compound & functional & remark & result \\
\hline
bilayer Co(OH)2 & ML-r2SCAN+rVV10 & this method failed a lab check & work of separation 0.621 J/m² \\
glassy Hf$_{0.51}$Al$_{0.31}$Ti$_{0.18}$O$_{1.845}$ & ML-r2SCAN & a learned potential made the glass & static dielectric constant 17.3 \\